La2Gd2CoNi2SnO11 (C2/m) by ML-r2SCAN+U => electron effective mass along [001] 2.7 m_e
Cs3HoCd2Ag2Te6 (P-1) by ML-r2SCAN+rVV10 => electron effective mass along [001] 0.6 m_e
SnOF2 (C2221) by ML-r2SCAN => electron effective mass along [001] 0.4 m_e
Na2Hg2(SeO3)3 (Amm2) by ML-r2SCAN => electron effective mass along [001] 1.1 m_e
CsTlAg2F6 (R3) by ML-r2SCAN => electron effective mass along [001] 0.6 m_e
Rb3AmF8 (C2/m) by ML-r2SCAN => electron effective mass along [001] 19 m_e
TlYS2 (P63/mmc) by ML-r2SCAN => electron effective mass along [001] 1.4 m_e
RbCa2US5 (Cmc21) by ML-r2SCAN => electron effective mass along [001] 9 m_e
Sc2O2S (P63/mmc) by ML-r2SCAN => electron effective mass along [001] 1.3 m_e
kotoite-type Mg3(BO3)2 by ML-r2SCAN => electron effective mass along [001] 0.5 m_e
LiCrSnSe4 (Imma) by ML-r2SCAN => electron effective mass along [001] 0.4 m_e
Fr2LiFe3F12 (R-3m) by ML-r2SCAN => electron effective mass along [001] 20 m_e
RbV3CuPtClO15 (P312) by ML-r2SCAN => electron effective mass along [001] 23 m_e
NaNb(VO4)2 (I-4m2) by ML-r2SCAN => electron effective mass along [001] 1.3 m_e
RbAlCl4 (Cmcm) by ML-r2SCAN+U => electron effective mass along [001] 0.5 m_e
RbTaAg2SeS3 (Ama2) by ML-r2SCAN+rVV10 => electron effective mass along [001] 1.2 m_e